AlGaOSe2 (Aem2), neutral Al vacancy, Al-rich by ML-DFT-r2SCAN -> defect formation energy 7.21 eV
Cu$_{2}$GeHgTe$_{4}$ (No. 121), neutral germanium monovacancy, Ge-rich by ML-r²SCAN+rVV10 -> defect formation energy 1.53 eV
InPd$_{2}$Zr$_{2}$ (No. 136), neutral palladium monovacancy, Pd-rich by ML-DFT-r2SCAN -> defect formation energy 2.19 eV
Sc$_{2}$SnY (No. 166), neutral yttrium monovacancy, Y-rich by ML-DFT-r2SCAN -> defect formation energy 1.60 eV